Q: What does ML-r²SCAN on a learned potential's paths give for interstitial Mn (Mn_i) diffusion in Fe3Mn5 (Cmmm, #65) (path: the easiest)?
A: The migration barrier is 0.53 eV.

Task: estimate the ML-r²SCAN on a learned potential's paths result for Ag vacancy migration in Ag2GeHgS4 (I-42m, #121) (ion charge: 1, path: the easiest).
Answer: migration barrier 0.54 eV

Q: What does ML-r²SCAN+rVV10 on a learned potential's paths give for Sr migration by the vacancy mechanism in SrIn2O4 (C2/m) (charge: 2, path: the easiest)?
A: The migration barrier is 1.25 eV.

Q: What does ML-HSE06 on a learned potential's paths give for Ag vacancy migration in Ag2NbO6Ta (R3, #146) (ion charge: 1, path: the easiest)?
A: The migration barrier is 0.52 eV.

Task: estimate the ML-HSE06 on a learned potential's paths result for interstitial Se (Se_i) diffusion in SSe35W18 (P3m1, #156) (ion charge: 1, path: the easiest).
Answer: migration barrier 0.37 eV

Task: estimate the ML-HSE06 on a learned potential's paths result for Ag vacancy migration in AgAlS2 (I-42d, #122) (ion charge: 1, path: the easiest).
Answer: migration barrier 0.49 eV

Task: estimate the ML-HSE06 on a learned potential's paths result for Tl migration by the interstitial mechanism in TlHg5Cl11 (C2/m) (charge: 1, path: the easiest).
Answer: migration barrier 0.77 eV

Task: estimate the ML-r²SCAN+rVV10 on a learned potential's paths result for Cd vacancy migration in CdSe (F-43m, #216) (ion charge: 2, path: the easiest).
Answer: migration barrier 0.85 eV

Q: What does ML-r²SCAN on a learned potential's paths give for interstitial Mg (Mg_i) diffusion in GaInMg4O7 (P63/mmc, #194) (ion charge: 2, path: the easiest)?
A: The migration barrier is 1.20 eV.

Q: What does ML-r²SCAN on a learned potential's paths give for Ca vacancy migration in Ca2O21Po2Ta6 (C2/m, #12) (ion charge: 2, path: the easiest)?
A: The migration barrier is 3.22 eV.

Q: What does ML-r²SCAN+U on a learned potential's paths give for interstitial Y (Y_i) diffusion in FeMn2O12P3Y (Imma, #74) (ion charge: 2, path: the easiest)?
A: The migration barrier is 1.93 eV.

Task: estimate the ML-r²SCAN+rVV10 on a learned potential's paths result for Te migration by the vacancy mechanism in Te (R-3m) (path: the easiest).
Answer: migration barrier 0.32 eV